Learned estimates of DFT results for possibly hypothetical materials

At the ML-RPBE level, the (100) surface of Rh17S15 (Pm-3m) shows an energy of adsorption of OH (GGA-RPBE) of 0.27 eV.